Neural-network predictions for known or invented materials.

[ML-DFT-r2SCAN] Ba8Rh3NbO16 (space group I-42m): modulus of rigidity (G) = 55 GPa